Surrogate-model predictions

When interstitial Cr atoms in charge state +1 in BeO in P63mc (wurtzite) is calculated with ML-estimated HSE06, the activation energy for migration is 1.51 eV.

We ran ML-predicted HSE06 on a complex of the Fe_i defect and an interstitial F atom at nearest-neighbour separation in silicon (remark: shallow levels aren't counted) and found that its ε(+1/0) referenced to the valence band edge is 0.33 eV.

We ran ML-estimated HSE06 on Mn on Al's site next to a vacancy of N in wurtzite AlN (remark: shallow levels aren't counted) and found that its +3/+2 level, VBM-referenced is 0.49 eV.

We ran estimated r2SCAN on the interstitial P atom, q = +1 in zinc-blende CdTe and found that its kinetic barrier to long-range diffusion is 0.68 eV.

We ran estimated HSE06 on Na substituting for Ga with In at a site normally held by Ga as its nearest neighbour in wurtzite GaN and found that its binding energy at E_F = the conduction band's bottom is -0.06 eV.

When the Al_Ge-Lu_Ge pair in rutile GeO2 is calculated with ML-HSE06, the equilibrium binding energy at mid-gap is -0.4 eV.

When substitutional zinc on the zirconium sublattice beside substitutional manganese on the zirconium sublattice in Hf0.5Zr0.5O2 in hafnia's polar orthorhombic form, with Hf and Zr in alternate (001) planes is calculated with surrogate HSE06 (remark: shallow levels aren't counted), the -2/-3 level, VBM-referenced is 2.28 eV.

When a complex of substitutional W on the Hf site and Be at a site normally held by Si at nearest-neighbour separation in HfSiO4 in I41/amd is calculated with estimated HSE06, the association energy for Be_Si(-2) + W_Hf(+2) → Be_Si–W_Hf(0) is 2.01 eV.

When the Cl_C-N_C pair in 4H-SiC is calculated with estimated HSE06, the binding energy associated with Cl_C(0) + N_C(+1) → Cl_C–N_C(+1) is 0.28 eV.

We ran ML-estimated r2SCAN on diffusing Sr interstitials, q = +2 in monoclinic HfO2 and found that its energy barrier for diffusion (excluding formation) is 2.45 eV.

We ran surrogate HSE06 on Nb on interstitial sites carrying total charge +2 in ZrSiO4 (zircon-type) and found that its migration barrier is 1.05 eV.

When Zn on the Zr sublattice and Sr occupying one Zr site on neighbouring sites in monoclinic ZrO2 is calculated with ML-HSE06, the binding energy (positive if they attract) (Fermi level at mid-gap) is -0.39 eV.

When a H_i interstitial beside interstitial Cu in α-Al2O3 in R-3c is calculated with surrogate HSE06, the pair binding energy at total charge +2 is 0.04 eV.

We ran ML-r2SCAN on the 0 state of Fe in interstitial configuration in LaAlO3 in R-3c (rhombohedral) and found that its migration enthalpy is 1.28 eV.

When Cd on the Ga sublattice with the Ni_i defect as its nearest neighbour in monoclinic Ga2O3 is calculated with ML-HSE06, the binding energy for E_F pinned at the conduction band's bottom is 0.35 eV.

When interstitial As [-1] in bulk 2H-WS2 is calculated with ML-r2SCAN, the migration barrier is 1.01 eV.

When scandium at a zinc site paired with interstitial nitrogen in B4 ZnO is calculated with surrogate HSE06, the neutral-state association energy is 1.86 eV.

We ran estimated HSE06 on a complex of an extra, interstitial carbon atom and interstitial cobalt in diamond (remark: shallow levels aren't counted) and found that its ε(0/-1) − E_V is 3.57 eV.

When the Cu-on-Si substitution in the first coordination shell of a single Al atom replacing Si in low quartz (SiO2) is calculated with ML-predicted HSE06, the binding energy (attraction positive) for Al_Si(-1) + Cu_Si(-3) → Al_Si–Cu_Si(-4) is -2.2 eV.

When Sn migration by the vacancy mechanism in CaF2 in Fm-3m (fluorite-type, on Ca's site, paired with a vacancy of Ca, charge 0) is calculated with ML-r2SCAN, the kinetic barrier to long-range diffusion is 2.4 eV.

When Ag on Ga's site next to Cd on Ga's site in In0.5Ga0.5As, with In and Ga in alternate (001) planes (the real alloy is mostly random) is calculated with ML-estimated HSE06, the complex binding energy for total charge 0 is 0.13 eV.

When the nearest-neighbour configuration of substitutional Te on the Ge site and one S atom in place of a host Ge atom in alpha-Ge is calculated with ML-estimated HSE06, the complex binding energy, S_Ge(0) + Te_Ge(+2) + 2 e⁻ → S_Ge–Te_Ge(0) is 1.67 eV.

When B on In's site next to interstitial vanadium (V, which isn't a vacancy) in bixbyite In2O3 in Ia-3 is calculated with surrogate HSE, the binding energy (positive if they attract) (B_In(0) + vanadium_i(+1) → B_In–vanadium_i(+1)) is 1.27 eV.

We ran estimated HSE06 on the +2 state of Se-site Ga with an adjacent Se vacancy in ZnSe (zinc-blende) and found that its migration barrier is 1.8 eV.

We ran ML-estimated HSE06 on Ta in place of one W atom paired with a Ti_W substitution in bulk 2H-WSe2 and found that its neutral-state association energy is 0.09 eV.

We ran ML-HSE06 on the C_La-Cl_O pair in A-La2O3 and found that its association energy for C_La(-3) + Cl_O(+1) → C_La–Cl_O(-2) is 2.02 eV.

We ran ML-estimated HSE06 on interstitial fluorine diffusion in TiO2 in I41/amd (anatase, charge -1) and found that its activation energy for migration is 0.58 eV.

We ran ML-predicted HSE06 on Sc substituting for Mg next to an extra, interstitial H atom in MgO in Fm-3m and found that its equilibrium binding energy at the conduction band's bottom is 0.86 eV.

We ran ML-estimated HSE06 on substitutional S on the O site adjacent to the Sn-on-Y substitution in cubic Y2O3 in Ia-3 and found that its binding energy (positive if they attract) (S_O(0) + Sn_Y(-1) → S_O–Sn_Y(-1)) is 0.8 eV.

When Sr_Al–V_Al pair in Al (fcc) is calculated with ML-r2SCAN, the migration barrier is 1.28 eV.

When a complex of fluorine substituting for phosphorus and potassium replacing an indium atom in zinc-blende InP is calculated with ML-predicted HSE06, the binding energy (attraction positive) for F_P(+2) + K_In(-1) → F_P–K_In(+1) is 2.15 eV.

We ran estimated HSE06 on Cl occupying one N site next to one H atom in an interstitial position in Si2N2O in Cmc21 and found that its binding energy (positive if they attract) (Cl_N(-2) + H_i(-1) → Cl_N–H_i(-3)) is -0.58 eV.